Approximate values from a learned model for materials that may not exist.

When MgAg(110) (Pm3̄m) grown on Cu(111) (Fm3̄m), fit 2 is calculated with ML-r²SCAN+rVV10 (remark: this method failed a lab check), the interfacial work of separation is 2.56 J/m^2.
We ran ML-r²SCAN+rVV10 on Ni₃Sn₄(100) (C2/m) grown on AgScO₂(011̄2) (R3̄m) (remark: this method failed a lab check) and found that its interfacial work of separation is 1.49 J/m^2.
When InGaO₃(0001) (P6₃/mmc) grown on FeP₂(010) (Pnnm) is calculated with ML-r²SCAN+rVV10 (remark: this method failed a lab check), the interfacial work of separation is 1.45 J/m^2.
We ran ML-r²SCAN+rVV10 on NaAlF₄(010) (Cmcm) grown on ZnSb(001) (Pbca) (remark: this method failed a lab check) and found that its interfacial work of separation is 0.21 J/m^2.
We ran ML-r²SCAN+rVV10 on SiO₂(011̄1) (P3₂21) grown on MgWO₄(010) (P2/c) (remark: this method failed a lab check) and found that its interfacial work of separation is 1.50 J/m^2.
When Co(0001) (P6₃/mmc) grown on Lu₂O₃(100) (Ia3̄) is calculated with ML-r²SCAN+rVV10 (remark: this method failed a lab check), the interfacial work of separation is 1.43 J/m^2.
When WC(112̄0) (P6̄m2) grown on PrScO₃(100) (Pnma) is calculated with ML-r²SCAN+rVV10 (remark: this method failed a lab check), the interfacial work of separation is 2.43 J/m^2.
We ran ML-r²SCAN+rVV10 on BaMg₂Sb₂(0001) (P3̄m1) grown on Ni₃Si(110) (Pm3̄m) (remark: this method failed a lab check) and found that its interfacial work of separation is 2.75 J/m^2.
We ran ML-r²SCAN+rVV10 on Fm-3m Au(110) on Fm-3m Cu(110), fit 3 (remark: this method failed a lab check) and found that its interfacial work of separation is 3.02 J/m^2.
We ran ML-r²SCAN+rVV10 on Na₂O(111) (Fm3̄m) grown on InP(111)A (F4̄3m), fit 3 (remark: this method failed a lab check) and found that its interfacial work of separation is 0.98 J/m^2.
When R-3m CsICl2(01-12) on F-43m BN(110) is calculated with ML-r²SCAN+rVV10 (remark: this method failed a lab check), the interfacial work of separation is 0.29 J/m^2.
When P6/mmm VB2(10-11) on P-421m BaSe3(001) is calculated with ML-r²SCAN+rVV10 (remark: this method failed a lab check), the interfacial work of separation is 1.35 J/m^2.
When CrB₄(101) (Pnnm) grown on BN(110) (F4̄3m) is calculated with ML-r²SCAN+rVV10 (remark: this method failed a lab check), the interfacial work of separation is 1.69 J/m^2.
When P3221 SiO2(10-10) on P-3m1 MgBe2N2(0001) is calculated with ML-r²SCAN+rVV10 (remark: this method failed a lab check), the interfacial work of separation is 2.41 J/m^2.
When Cmcm ZrGe2(010) on Pm-3m Ni3Si(100) is calculated with ML-r²SCAN+rVV10 (remark: this method failed a lab check), the interfacial work of separation is 4.67 J/m^2.
When Si₃N₄(101̄0) (P31c) grown on RuSb₂(110) (Pnnm) is calculated with ML-r²SCAN+rVV10 (remark: this method failed a lab check), the interfacial work of separation is 1.40 J/m^2.
When NiAs(101̄0) (P6₃/mmc) grown on MnF₂(100) (P4₂/mnm) is calculated with ML-r²SCAN+rVV10 (remark: this method failed a lab check), the interfacial work of separation is 0.40 J/m^2.
When Ge(111) (Fd3̄m) grown on SnO₂(110) (P4₂/mnm) is calculated with ML-r²SCAN+rVV10 (remark: this method failed a lab check), the interfacial work of separation is 1.64 J/m^2.
We ran ML-r²SCAN+rVV10 on Ir₃Si₄(100) (Pnma) grown on CuBSe₂(110) (I4̄2d) (remark: this method failed a lab check) and found that its interfacial work of separation is 1.39 J/m^2.
We ran ML-r²SCAN+rVV10 on P4/mmm MnIr(101) on Pnnm FeP2(001), fit 4 (remark: this method failed a lab check) and found that its interfacial work of separation is 4.00 J/m^2.
When Na₂S(111) (Fm3̄m) grown on BaSe(100) (Fm3̄m) is calculated with ML-r²SCAN+rVV10 (remark: this method failed a lab check), the interfacial work of separation is 0.42 J/m^2.
We ran ML-r²SCAN+rVV10 on BN(0001) (P6₃/mmc) grown on LaAsTe(100) (Pnma) (remark: this method failed a lab check) and found that its interfacial work of separation is 0.34 J/m^2.
We ran ML-r²SCAN+rVV10 on TaB₂(0001) (P6/mmm) grown on MoTe₂(0001) (P6₃/mmc) (remark: this method failed a lab check) and found that its interfacial work of separation is 1.65 J/m^2.
We ran ML-r²SCAN+rVV10 on Fd-3m ZnRh2O4(110) on Fm-3m K2Te(110), fit 2 (remark: this method failed a lab check) and found that its interfacial work of separation is 1.58 J/m^2.